# Approximate values from a learned model for real and hypothetical materials

Within ML-r²SCAN+rVV10, the CaMg2Sb2 (0001)/MgTiO3 (01-12) interface, fit 2 (remark: this method failed a lab check) is found to have an ideal work of separation of 0.99 J m-2.
Within ML-r²SCAN, the crystalline W3HfC4/a-Al2O3 interface (remark: a learned potential made the glass) is found to have an ideal work of separation with unrelaxed surfaces of 1.38 J m-2.
Within ML-HSE06, CuAlGe2As4 (Pmn21) is found to have a predicted energy band gap of 0.28 eV.
Within ML-r²SCAN, a-SiH (atomic ratio Si:H = 66:34, density 1.927 g/cm³) (remark: a learned potential made the glass) is found to have a static relative permittivity εr of 10.8.
Within ML-r²SCAN+rVV10, Mg (0001)/MgTiO3 (10−14) (ilmenite type) (remark: this method failed a lab check) is found to have an ideal work of separation of 0.94 J m-2.
the YNi2 (110)/AgAlS2 (101) interface was studied in ML-r²SCAN+rVV10 (remark: this method failed a lab check), where its ideal work of separation equals 2.33 J m-2.
Within ML-DD-RSH-CAM, indium substituting for cadmium (In(Cd)) in MgCd3O4 (P-43m) (remark: further charges may be stable) is found to have a (0/+1) level relative to the valence band maximum of 2.76 eV.
Within ML-r²SCAN+rVV10, a-S0.31Ge0.3Te0.24Se0.15 (remark: a learned potential made the glass) is found to have an elastic modulus (E) of 17.8 GPa.
The (10-2) surface of C18H16ClNO (P21) (from the bulk band edges) was studied in ML-HSE06, where its ionization potential equals 5.84 eV.
Within an ML model of the study of a defect (r²SCAN, against HSE06's band edges), a hydrogen interstitial defect (H(i)) in erbium orthovanadate (I41/a) (remark: further charges may be stable) is found to have a ΔHf of the defect at EF = E_VBM + Eg/2 in its most favorable growth limit of 0.37 eV.
The (010) facet of potassium gadolinium molybdate (Pbcn) was studied in ML-r²SCAN, where its ionization potential equals 5.92 eV.
Within ML-r²SCAN+rVV10 with HSE06 band edges, the ML WSSe (S side down)/TiTe2 interface (remark: this method failed a lab check) is found to have an n-type Schottky barrier of 0.96 eV.